ML-DFT-r2SCAN gives Dy2 Mg3 Mo1 (R-3m) (remark: probably metallic, and in good metals electrons carry most of the heat) a minimum lattice thermal conductivity of 0.598 W/m·K. ML-DFT-r2SCAN gives Na1 O3 Rb1 Sn1 (C2/c) a minimum lattice thermal conductivity of 0.796 W/m·K. ML-r2SCAN+U gives Co3 Ni2 O30 V10 (C2/m) a minimum lattice thermal conductivity of 1.43 W/m·K. ML-r2SCAN+rVV10 predicts that La1 Li1 Se2 (R-3m) has a minimum lattice thermal conductivity of 0.496 W/m·K. ML-DFT-r2SCAN predicts that Ag1 Al4 Ni3 (P4/mmm) (remark: probably metallic, and in good metals electrons carry most of the heat) has a minimum lattice thermal conductivity of 1.29 W/m·K. ML-DFT-r2SCAN gives Mg10Cu2Si9Sn2 (P2/m) (remark: probably metallic, and in good metals electrons carry most of the heat) a minimum lattice thermal conductivity of 0.96 W/m·K. ML-r2SCAN+rVV10 gives Al5 La6 Mg5 Te35 Y9 (P63) a minimum lattice thermal conductivity of 0.419 W/m·K. ML-DFT-r2SCAN predicts that Be6 Cd6 Hf1 O16 Pd1 (Fm-3m) has a minimum lattice thermal conductivity of 1.47 W/m·K. ML-DFT-r2SCAN predicts that Au12 Mg15 Mn4 Pd12 Zr6 (Cmcm) (remark: probably metallic, and in good metals electrons carry most of the heat) has a minimum lattice thermal conductivity of 0.707 W/m·K. ML-DFT-r2SCAN predicts that Ag2 Ca15 Co3 In9 (R3) (remark: probably metallic, and in good metals electrons carry most of the heat) has a minimum lattice thermal conductivity of 0.497 W/m·K. ML-DFT-r2SCAN gives CaCr2As14P2Rh4 (P-6m2) (remark: probably metallic, and in good metals electrons carry most of the heat) a minimum lattice thermal conductivity of 0.97 W/m·K. ML-DFT-r2SCAN predicts that F6 Ni2 Sr1 (C2/m) has a minimum lattice thermal conductivity of 0.94 W/m·K. ML-DFT-r2SCAN gives Ir3Pt5P3 (Pmmm) (remark: probably metallic, and in good metals electrons carry most of the heat) a minimum lattice thermal conductivity of 0.764 W/m·K. ML-DFT-r2SCAN predicts that Au24 Ba2 Ga7 Ti1 (Cmcm) (remark: probably metallic, and in good metals electrons carry most of the heat) has a minimum lattice thermal conductivity of 0.432 W/m·K. ML-DFT-r2SCAN gives YScBe7 (R-3m) (remark: probably metallic, and in good metals electrons carry most of the heat) a minimum lattice thermal conductivity of 2.14 W/m·K. ML-DFT-r2SCAN predicts that C1 S1 Zr2 (R-3m) (remark: probably metallic, and in good metals electrons carry most of the heat) has a minimum lattice thermal conductivity of 1.45 W/m·K. ML-r2SCAN+rVV10 predicts that Cd1 H8 I4 N2 P12 S1 (P-421m) has a minimum lattice thermal conductivity of 0.486 W/m·K. ML-DFT-r2SCAN gives Al2 Ga5 Ti4 (P2/m) (remark: probably metallic, and in good metals electrons carry most of the heat) a minimum lattice thermal conductivity of 1.24 W/m·K. ML-DFT-r2SCAN predicts that Cl1 Na1 O4 (F-43m) has a minimum lattice thermal conductivity of 0.731 W/m·K. ML-DFT-r2SCAN gives Pt1 Ru2 Te2 (Immm) (remark: probably metallic, and in good metals electrons carry most of the heat) a minimum lattice thermal conductivity of 0.596 W/m·K. ML-r2SCAN+rVV10 gives Ba1 Ir2 O4 (C2/m) a minimum lattice thermal conductivity of 0.790 W/m·K. ML-DFT-r2SCAN gives CuZn2Ga (P4/mmm) (remark: probably metallic, and in good metals electrons carry most of the heat) a minimum lattice thermal conductivity of 0.727 W/m·K. ML-DFT-r2SCAN gives Ni1 P2 Sc2 (P63/mmc) (remark: probably metallic, and in good metals electrons carry most of the heat) a minimum lattice thermal conductivity of 1.29 W/m·K. ML-DFT-r2SCAN predicts that Nb2 S3 (P-4m2) (remark: probably metallic, and in good metals electrons carry most of the heat) has a minimum lattice thermal conductivity of 1.02 W/m·K. ML-DFT-r2SCAN predicts that LiGa(SO4)2 (P21/m) has a minimum lattice thermal conductivity of 1.34 W/m·K. ML-DFT-r2SCAN predicts that Al2 Hf1 Zn1 (Cmmm) (remark: probably metallic, and in good metals electrons carry most of the heat) has a minimum lattice thermal conductivity of 1.03 W/m·K. ML-DFT-r2SCAN predicts that Au4 Mg1 Pd4 (I4/mmm) (remark: probably metallic, and in good metals electrons carry most of the heat) has a minimum lattice thermal conductivity of 0.657 W/m·K. ML-DFT-r2SCAN gives Ge2 Pt2 Sc1 Zn1 (P-3m1) (remark: probably metallic, and in good metals electrons carry most of the heat) a minimum lattice thermal conductivity of 0.610 W/m·K. ML-DFT-r2SCAN gives B4 Cu1 Th1 (Cmmm) (remark: probably metallic, and in good metals electrons carry most of the heat) a minimum lattice thermal conductivity of 1.71 W/m·K. ML-DFT-r2SCAN predicts that C2 Nb4 Sb1 Se1 (Pmmm) (remark: probably metallic, and in good metals electrons carry most of the heat) has a minimum lattice thermal conductivity of 1.03 W/m·K. ML-DFT-r2SCAN gives Cr1 Fe1 V1 (P4/nmm) (remark: probably metallic, and in good metals electrons carry most of the heat) a minimum lattice thermal conductivity of 1.44 W/m·K. ML-DFT-r2SCAN predicts that Cu1 Fe1 Rh4 Zn2 (P4/mmm) (remark: probably metallic, and in good metals electrons carry most of the heat) has a minimum lattice thermal conductivity of 1.11 W/m·K.